Estimates for ideal, clean interfaces

the Hf(0001)/berlinite-structured GaPO4(01−12) interface was studied in ML-r²SCAN+rVV10 (remark: this method failed a lab check: a work of adhesion's change between two substrates), where its work of separation equals 2.6 J/m2. P-31c Ti3O(10-10)/I4/mmm Mn2Au(001) was studied in ML-r²SCAN+rVV10, where its work of separation equals 3.2 J/m2.